Task: estimate the ML-GW (G₀W₀@r2SCAN) result for Bi5TiSi5BO21 in P1.
Answer: predicted band gap 5.19 eV

Q: What does ML-r2SCAN+rVV10 give for amorphous Si₀.₅₈Y₀.₂₄Zr₀.₁₈O₀.₇₅₂N₀.₇₅₂ (remark: a learned potential made the glass)?
A: The density is 4.02 g/cm³.

Task: estimate the ML-r2SCAN+rVV10 result for InAg4Br6 in Amm2.
Answer: plasma frequency 1.98 eV

Task: estimate the ML-r2SCAN meta-GGA result for Vac(Mn)⁰ in MnB₂ in Immm, orthorhombic (under manganese-rich conditions).
Answer: defect formation energy 2.03 eV

Task: estimate the ML-r2SCAN meta-GGA result for ScPt₈(411) in I4/mmm, tetragonal.
Answer: work function 5.11 eV

Task: estimate the ML-r2SCAN meta-GGA result for SiAs₂ in C2/m, monoclinic (remark: without LO-TO splitting).
Answer: top optical phonon 459 cm-1

Q: What does ML-r2SCAN+U give for ordered Ba₀.₅Sr₂.₅FeAlO₆(102) in Amm2, orthorhombic?
A: The ionization energy is 3.95 eV.

Q: What does ML-r2SCAN+rVV10 give for amorphous Ga₃₂Se₄₉S₁₉ (remark: a learned potential made the glass)?
A: The formation energy is -0.45 eV/atom.

Q: What does ML-r2SCAN+U give for Ba2Cr2NiF12 in I212121?
A: The hole mass is 36 m_e.

Q: What does ML-r2SCAN with HSE06 band edges give for a Sc₃CoC₄/InP (001) Schottky contact (remark: this method failed a lab check)?
A: The electron barrier is 0.15 eV.

Task: estimate the ML-r2SCAN+rVV10 with HSE06 band edges result for Bi₄Si₃O₁₂ (100)/GeAsSe (001).
Answer: valence offset (film less substrate) -1.53 eV

Q: What does ML-r2SCAN meta-GGA give for BaMnBi4 in Cmcm?
A: The bulk modulus is 36.4 GPa.

Q: What does ML-r2SCAN meta-GGA give for amorphous As54Sr39Y7 oxide (remark: a learned potential made the glass)?
A: The formation energy is -2.55 eV/atom.

Task: estimate the ML-r2SCAN meta-GGA result for amorphous Fe₇₂Hf₂₁B₇ (remark: a learned potential made the glass; the modulus is about 15% above a fully relaxed glass's).
Answer: Young's modulus 129 GPa

Q: What does ML-GGA-PBEsol give for CaTi2WN4 in P63/mmc?
A: The shear modulus is 166 GPa.

Q: What does ML-r2SCAN+rVV10 give for Sr3TaAl2P5O9 in P-1?
A: The mean lattice thermal conductivity with one isotope of each element at 300 K by the Boltzmann equation in r2SCAN is 3.3 W/(m K).